Machine-learning estimates, not calculations

ordered Hf₀.₅Zr₀.₅O₂ (Pc), complex formed by beryllium on the zirconium site and an oxygen vacancy, ordered alloy phase by estimated HSE06 -> binding energy (positive if they attract) (Be_Zr(-2) + v_O(+2) → Be_Zr–v_O(0)) 2 eV
4H-SiC (P63mc), Bi on Si's site next to interstitial Cu by surrogate HSE06 -> binding energy (positive if they attract) (Bi_Si(+1) + Cu_i(+1) → Bi_Si–Cu_i(+2)) -0.34 eV
C (Fd-3m), S on C's site next to interstitial Cl by ML-estimated HSE06 -> binding energy (positive if they attract) (between neutral defects) 2.31 eV
BN (F-43m), P on B's site next to interstitial Na by ML-HSE06 -> binding energy (positive if they attract) (Fermi level at mid-gap) -1.54 eV